# A fitted model's guesses for real and hypothetical materials (not first-principles results)

[ML-r²SCAN] Ru3Ni2Sn [P4/mmm]: imaginary part of the interband dielectric function at 1 eV = 61
[ML-r²SCAN] Sr2PtRh2 [Immm]: imaginary part of the interband dielectric function at 1 eV = 17.2
[ML-r²SCAN] Y2RhCu3Si4 [Pmm2]: imaginary part of the interband dielectric function at 1 eV = 28.4
[ML-r²SCAN+rVV10] HgSn2Bi2 [P4/mbm]: imaginary part of the interband dielectric function at 1 eV = 61